Learned estimates of DFT results for real and hypothetical materials (not first-principles results):

ML-r2SCAN meta-GGA run on IrInSi3P4 (P1) finished: static permittivity = 16.7
ML-r²SCAN+rVV10 run on Ag2MgGeTe4 (I-42m) finished: static permittivity = 12.0
ML-r²SCAN and r²SCAN+rVV10 run on C10H6O6 (P42/mmc) finished: static permittivity = 4.08
ML-r²SCANh run on Al2ZnHgP2S2 (Fdd2) finished: static permittivity = 10.5
ML-r²SCAN and r²SCAN+rVV10 run on tin tetrafluoride (SnF4) (C2) finished: static permittivity = 7.1
ML-r2SCAN meta-GGA run on Ca2NbN3 (calcium niobium nitride) (Cmc21) finished: static permittivity = 11.1
ML-HSE06 hybrid DFT run on MgMo2O7 (P-4) finished: static permittivity = 5.63
ML-HSEsol run on CdGaAsTe (Cc) finished: static permittivity = 12.5